{"formula": "amorphous Si₀.₃₆₄C₀.₆₃₆:H (45 at.% H, density 2.201 g/cm³)", "xc": "ML-r²SCAN+rVV10", "remark": "a learned potential made the glass", "elastic modulus [GPa]": 148}
{"formula": "amorphous La42Al25Hf18Sc15 oxide", "xc": "ML-r²SCAN+rVV10", "remark": "a learned potential made the glass", "mass per unit volume [g/cm3]": 5.9}
{"formula": "1L-ZrS₂ contacted by RuO₂ (110)", "xc": "ML-r²SCAN+rVV10 with HSE06 band edges", "remark": "this method failed a lab check", "electron barrier height [eV]": 0.6}
{"formula": "zinc tin oxide ZnSn₂O₅", "sg": "Cmcm", "case": "N_O", "xc": "ML-r²SCAN with HSE06 band edges", "remark": "further charges may be stable", "E(0/-) - E_VBM [eV]": 1.3}
{"formula": "monolayer WS2 on In(101)", "xc": "ML-r²SCAN+rVV10 with HSE06 band edges", "remark": "this method failed a lab check", "electron barrier height [eV]": 0.3}
{"formula": "InAs0.5625P0.4375/In0.1875Al0.8125As0.5625Sb0.4375 on InP(001)", "xc": "ML-HSE06 + spin-orbit coupling", "remark": "this method failed a lab check", "band offset CBM(second layer) − CBM(first layer) [eV]": 0.9}
{"formula": "Zn₃(AlO₃)₂", "sg": "C2/c", "xc": "an ML model of an optimally tuned hybrid with spin-orbit coupling", "predicted energy band gap [eV]": 5.5}
{"formula": "amorphous In-Al-Zn-Si-O (cation ratio In:Al:Zn:Si = 71:14:9:6)", "xc": "ML-DFT (r2SCAN)", "remark": "a learned potential made the glass", "total dielectric constant (electronic + ionic)": 14}
{"formula": "Ga₀.₇₅In₀.₂₅Sb/Zn₀.₁₈₇₅Mg₀.₈₁₂₅S₀.₆₂₅Te₀.₃₇₅ heterojunction on a (110) InAs substrate", "xc": "ML-HSE06 + spin-orbit coupling", "remark": "this method failed a lab check", "band offset VBM(first layer) − VBM(second layer) [eV]": 1.7}
{"formula": "Ca₄SiAs₄", "sg": "P2", "xc": "ML-DFT (r2SCAN)", "CBM effective mass [mₑ]": 0.7}
{"formula": "ZrO₂ (110) (P2₁/c)/AlO₂H (100) (Pnma) interface", "xc": "ML-r²SCAN+rVV10 with HSE06 band edges", "band offset VBM(film) − VBM(substrate) [eV]": 0.8}
{"formula": "strontium palladium germanide Sr₂Pd₆Ge₃", "sg": "P6̄2m", "xc": "ML-DFT (r2SCAN)", "modulus of elasticity in shear [GPa]": 34}